Estimated by a model fitted to DFT

Formula; Method; Remark; Work of separation [J/m²]
P6/mmm YSi2(11-20) on P-3m1 MgI2(0001); estimated r2SCAN+rVV10; this method failed a lab check: work of separation; 0.32
Ho(101̄0) (P6₃/mmc) on Ba₄Sb₂O(001) (I4/mmm); estimated r2SCAN+rVV10; this method failed a lab check: work of separation; 0.99